Calculated results with some random noise added

{"compound": "monoclinic zirconium(IV) oxide", "system": "complex formed by a Ti dopant on a Zr site and an Y dopant on a Zr site", "method": "approximate HSE06 hybrid DFT", "remark": "the host may rearrange around Ti_Zr–Y_Zr(+1)", "binding energy (positive if they attract) (Ti_Zr(+1) + Y_Zr(0) → Ti_Zr–Y_Zr(+1)) [eV]": 0.3}
{"compound": "NiSi", "space_group": "Pnma", "system": "Mo migration by the vacancy mechanism, orthorhombic, on Ni's site, paired with a vacancy of Ni", "method": "approximate r2SCAN meta-GGA", "migration barrier (along [0 1 0]) [eV]": 2.09}
{"compound": "hafnium zirconate (HfZrO₄)", "space_group": "Pc, No. 7", "system": "complex formed by a Sr dopant on a Hf site and a Ta dopant on a Hf site, chemically ordered alloy", "method": "approximate HSE06 hybrid DFT", "remark": "Sr_Hf–Ta_Hf(-6) can rearrange into a lower defect; some electrons of Sr_Hf–Ta_Hf(-6) may be the host's own; Sr_Hf–Ta_Hf(-6) may not be converged; some electrons of Ta_Hf(-4) may be the host's own", "binding energy (positive if they attract) (Sr_Hf(-2) + Ta_Hf(-4) → Sr_Hf–Ta_Hf(-6)) [eV]": -0.76}
{"compound": "zinc-blende GaP", "space_group": "F-43m", "system": "Si on Ga's site next to a vacancy of P", "method": "approximate HSE06 hybrid DFT", "remark": "Si_Ga–v_P can rearrange into a lower defect", "transition level above valence band (+2/0) [eV]": 1.22}
{"compound": "cubic yttrium sesquioxide", "space_group": "Ia3̄, No. 206", "system": "complex formed by a N dopant on an O site and a N dopant on an O site", "method": "approximate HSE06 hybrid DFT", "remark": "N_O–N_O(+4) may not be converged; the host may rearrange around N_O–N_O(+4)", "binding energy (positive if they attract) (N_O(+2) + N_O(+2) → N_O–N_O(+4)) [eV]": 2.37}
{"compound": "monoclinic HfO2", "space_group": "P21/c", "system": "In on Hf's site next to In on Hf's site", "method": "approximate HSE06 hybrid DFT", "remark": "the host may rearrange around In_Hf(+1)", "binding energy (positive if they attract) (Fermi level at the host's own trapped hole's level) [eV]": 0.82}
{"compound": "4H-carborundum", "system": "complex formed by a Ge dopant on a Si site and a C interstitial", "method": "approximate HSE06 hybrid DFT", "binding energy (positive if they attract) (Fermi level at mid-gap) [eV]": -0.13}
{"compound": "2H-tungsten(IV) sulfide", "system": "complex formed by a Cl dopant on a S site and a H interstitial defect", "method": "approximate HSE06 hybrid DFT", "transition level above valence band (+2/0) [eV]": 0.28}